To the reader: each result here is what a machine-learned model estimates the named functional would give, not a calculation or measurement. Some random noise has been added.

With surrogate r2SCAN+rVV10, the work of separation (relaxed, with the impurity staying on whichever surface gives the lower energy) for Ta2O5 (100) covered first with 11.2 atoms/nm² of B and then with Co (0001) (remark: this method failed a lab check: a work of adhesion's change between two substrates) is 1.3 J/m2.
This section concerns the NiAl (110)/VSi2 (11-21) interface after the addition of N impurities at 1.1e15 cm⁻² (remark: not checked against measurements), whose relaxed separation work (lower of the values for leaving the impurity on the film or on the substrate) in surrogate r2SCAN is 0.63 J/m2.
Surrogate r2SCAN+rVV10 film-substrate work of separation (including relaxation, with the impurity remaining on the surface where it is more stable) for the Mo (110)/β-gallia-type Ga2O3 (100) stack with Ti at an areal density of 11.4 nm^-2 between the layers (remark: this method failed a lab check: a work of adhesion's change between two substrates): about 3.5 J/m2.
Entry for the Pd (001)/Y2O3 (110) interface after the addition of C at 0.80 monolayer coverage (remark: not checked against measurements): surrogate r2SCAN work of adhesion (energy per area to part the interface into relaxed surfaces, leaving the impurity where the energy is lower) = 1.14 J/m2.
When the interface between Ti (0001) and ScN (001) containing 4.0 atoms of C per square nanometre (remark: not checked against measurements) is treated with surrogate r2SCAN, the impurity-modified work of separation is 3.06 J/m2.
Within surrogate r2SCAN+rVV10, the work of separation after relaxation for Mo (110) on Ti-terminated PbTiO3 (100) with H at an areal density of 12.2 nm^-2 trapped beneath the film (remark: this method failed a lab check: a work of adhesion's change between two substrates) comes to about 0.6 J/m2.
Surrogate r2SCAN+rVV10 | Ti (0001) bonded to TeO2 (101) with 4.6 atoms of O per square nanometre in between (remark: this method failed a lab check: a work of adhesion's change between two substrates) | relaxed work of separation (impurity left on the energetically preferred surface) | about 5.34 J/m2
Based on surrogate r2SCAN, the impurity-modified work of separation for the Mg (0001)-on-TiB (101) interface carrying an amount of Cr equivalent to 0.38 ML (remark: not checked against measurements) is estimated at 2.4 J/m2.
[surrogate r2SCAN] The interfacial work of separation (both surfaces relaxed, impurity retained by the one that binds it more strongly) for Ta (110) deposited over 9.8e14 atoms/cm² of C on corundum-type Al2O3 (11-20) (remark: not checked against measurements) is 1.6 J/m2.
For a film of In (101) on HfSiO4 (101) with 7.4 atoms/nm² of N at the interface (remark: this method failed a lab check: a work of adhesion's change between two substrates), the film-substrate work of separation (including relaxation, with the impurity remaining on the surface where it is more stable) at the surrogate r2SCAN+rVV10 level of theory is about 1.3 J/m2.
Method: surrogate r2SCAN+rVV10; property: relaxed work of separation (cost per unit area of detaching the film, with the impurity on the more favourable face); structure: an interface holding C at a dose of 7.8e14 cm^-2 between Mo (110) and polar orthorhombic hafnia-type ZrO2 (210) (remark: this method failed a lab check: a work of adhesion's change between two substrates); value: 1.2 J/m2.
Modelling Na (110) deposited over F at a dose of 2.8e14 cm^-2 on B-terminated TiB2 (0001) (remark: not checked against measurements) with surrogate r2SCAN, one finds that the relaxed work of separation (cost per unit area of detaching the film, with the impurity on the more favourable face) is about 1.4 J/m2.
In the surrogate r2SCAN description of an interface holding F at an areal density of 11.8 nm^-2 between Au (111) and Re-terminated ReB2 (0001) (remark: not checked against measurements), the relaxed separation work is about 0.0 J/m2.
